The numbers that follow are not calculations or measurements: all are machine-learned estimates of what the specified method would give. Some random noise has been added.

Modelling the H_O-Li_Ce complex in fluorite ceria with surrogate DFT-HSE06, one finds that the pairing energy for neutral pair from neutral constituents (positive means attraction) is 0.90 eV.
We report the surrogate DFT-HSE06 pair binding energy (neutral pair from neutral constituents, positive = bound) for a Cr–Co defect pair (Cr_Ge–Co_Si) in zincblende Si0.5Ge0.5 (an ordered alloy) as 1.4 eV.
What does surrogate DFT-r2SCAN give for the dopant segregation energy (best interface site relative to the semiconductor interior, negative if the interface is preferred) of In on Ge(110) with the Li_i defect at the interface (remark: an idealized interface)? -0.4 eV.
We report the surrogate DFT-r2SCAN impurity-modified work of separation for the Ba(110)/Sc₂O₃(110) (bixbyite structure) boundary decorated with B at 2.38 monolayer coverage (remark: not checked against measurements) as 0.4 J/m^2.
Within the surrogate DFT-r2SCAN approximation, the interface segregation energy (referenced to the dopant inside the semiconductor, negative if the best interface site attracts it) for one As atom in place of a host Si atom at the interface between Hf₅Ge₃ and SiGe(001) (remark: an idealized interface) takes the value -0.8 eV.
As for interstitial Ag at the junction of HfRh (relaxed from COD 1522742) and Ge(001) (remark: an idealized interface), the segregation energy (minimum dopant energy over interface sites minus its energy within the semiconductor) with surrogate DFT-r2SCAN comes out at -1.30 eV.
Method: surrogate DFT-r2SCAN; property: bulk-to-interface segregation energy; structure: Al substituting for Si at the junction of RhSi and Si(110) (remark: an idealized interface); value: -1.8 eV.
We consider Ge on the B site paired with Na on the B site in cubic boron monoarsenide (F$\bar{4}$3m), for which the surrogate DFT-HSE06 E$_{bind}$ (energy cost of separating the pair) for neutral pair from neutral constituents is about 1.78 eV.
The best-site segregation energy (interface minus semiconductor interior) obtained with surrogate DFT-r2SCAN for the Zn-on-Ge substitution at the interface that Ge(110) forms with Be (hcp) (remark: an idealized interface) is -1.2 eV.
Checked the surrogate r2SCAN+rVV10 work of separation for a film of Sn(100) on Hf-terminated SrHfO₃(101) (orthorhombic perovskite structure) with N impurities at 1.1e15 cm⁻² at the interface (remark: this method failed a lab check: a work of adhesion's change between two substrates) and got 0.51 J/m^2.
With the surrogate DFT-HSE06 functional, the pairing energy (neutral pair from neutral constituents, > 0 is attractive) for interstitial Pd next to interstitial Pd in 2H-WSe2 (P63/mmc) works out to 0.9 eV.
The value we adopt for the surrogate DFT-HSE06 binding energy (positive if they attract) (between neutral defects) of an In vacancy next to Ag at the Zn position (V(In)–Ag(Zn)) in monoclinic indium gallium zinc oxide (No. 10, long-range-ordered alloy) is 1.08 eV.
For the dopant segregation energy for an extra Mo atom between lattice sites at the Si(001) face beneath a layer of Y₀.₈Al₀.₂O₁.₅ (remark: an idealized interface; a learned potential made the glass), the surrogate DFT-r2SCAN value is 0.6 eV.
